Estimated by a model fitted to DFT

At the surrogate r2SCAN+rVV10 level, cubic Ni(100) on top of orthorhombic MgNb2O6(010) (remark: this method failed a lab check: work of separation) shows a work per unit area to separate the interface into two free surfaces of 1.75 J m-2.
According to surrogate r2SCAN+rVV10, W(110) [Im-3m] on top of rhombohedral KErS2(10-14) (remark: this method failed a lab check: work of separation) has a work per unit area to separate the interface into two free surfaces of 1.38 J m-2.
At the surrogate r2SCAN+rVV10 level, cubic Cs(110) on top of cubic LaNi2(110) shows a work per unit area to separate the interface into two free surfaces of 0.57 J m-2.
At the surrogate r2SCAN+rVV10 level, TaN(10-10) [P-62m] on top of orthorhombic Co2Si(001) shows a work per unit area to separate the interface into two free surfaces of 3.87 J m-2.
According to surrogate r2SCAN+rVV10, Sn-terminated SrSnO3(010) (orthorhombic perovskite structure) with a Ti(0001) overlayer (remark: this method failed a lab check: a work of adhesion's change between two substrates) has a reversible work per unit area to separate the interface into two free surfaces of 5.43 J m-2.
At the surrogate r2SCAN+rVV10 level, Pm-3m Cu3Au(111) on Pm-3m NdB6(111) shows a work per unit area to separate the interface into two free surfaces of 1.93 J m-2.
According to surrogate r2SCAN+rVV10, R-3c InF3(0001) on F-43m AlSb(111)A has a work per unit area to separate the interface into two free surfaces of 1.01 J m-2.
At the surrogate r2SCAN+rVV10 level, ZrO2(−111) (baddeleyite structure) with an Au(001) overlayer (remark: this method failed a lab check: a work of adhesion's change between two substrates) shows a reversible work per unit area to separate the interface into two free surfaces of 0.86 J m-2.
At the surrogate r2SCAN+rVV10 level, hexagonal Tc(0001) on top of hexagonal VB2(10-12) shows a work per unit area to separate the interface into two free surfaces of 4.68 J m-2.
According to surrogate r2SCAN+rVV10, cubic ZrIr3(100) on top of tetragonal BaNb7O9(001) has a work per unit area to separate the interface into two free surfaces of 2.03 J m-2.
At the surrogate r2SCAN+rVV10 level, I4/mmm Gd2BiO2(103) on R-3 Ba2BiSbO6(10-14) (remark: this method failed a lab check: work of separation) shows a work per unit area to separate the interface into two free surfaces of 1.51 J m-2.
According to surrogate r2SCAN+rVV10, tetragonal Mo2N(100) on top of orthorhombic YGe(001) has a work per unit area to separate the interface into two free surfaces of 2.24 J m-2.
At the surrogate r2SCAN+rVV10 level, Pm-3m CuAu3(111) on I4/mcm Ta5Ge3(110) shows a work per unit area to separate the interface into two free surfaces of 3.64 J m-2.
At the surrogate r2SCAN+rVV10 level, P-4m2 Ga2AsP(001) [zincblende (100)] on Fm-3m LaN(100) shows a work per unit area to separate the interface into two free surfaces of 1.82 J m-2.
According to surrogate r2SCAN+rVV10, trigonal Ge2As2Te5(0001) on top of rhombohedral NaHoS2(0001) has a work per unit area to separate the interface into two free surfaces of 0.32 J m-2.
According to surrogate r2SCAN+rVV10, cubic Pb(111) on top of cubic CdSe(110) (remark: this method failed a lab check: work of separation) has a work per unit area to separate the interface into two free surfaces of 0.5 J m-2.
At the surrogate r2SCAN+rVV10 level, orthorhombic Cu3Sn(001) on top of tetragonal TaAs(101) shows a work per unit area to separate the interface into two free surfaces of 2.06 J m-2.
According to surrogate r2SCAN+rVV10, tetragonal V3B2(110) on top of cubic Li3Sb(111) (remark: this method failed a lab check: work of separation) has a work per unit area to separate the interface into two free surfaces of 1.85 J m-2.
At the surrogate r2SCAN+rVV10 level, Pm-3m Ti3AlN(111) on Pm-3m ThRh3(111) shows a work per unit area to separate the interface into two free surfaces of 4.72 J m-2.
At the surrogate r2SCAN+rVV10 level, orthorhombic Pt2Ge3(201) on top of hexagonal Pt2Ge(10-10) shows a work per unit area to separate the interface into two free surfaces of 2.74 J m-2.
At the surrogate r2SCAN+rVV10 level, orthorhombic TaNi3(100) on top of hexagonal Cr2AlC(10-10) shows a work per unit area to separate the interface into two free surfaces of 2.78 J m-2.
According to surrogate r2SCAN+rVV10, hexagonal Tc(10-10) on top of orthorhombic CrB(111) has a work per unit area to separate the interface into two free surfaces of 4.68 J m-2.
At the surrogate r2SCAN+rVV10 level, cubic SrMg(111) on top of tetragonal In(101) shows a work per unit area to separate the interface into two free surfaces of 1.59 J m-2.
At the surrogate r2SCAN+rVV10 level, tetragonal Co2B(101) on top of cubic Ag(111) shows a work per unit area to separate the interface into two free surfaces of 2.68 J m-2.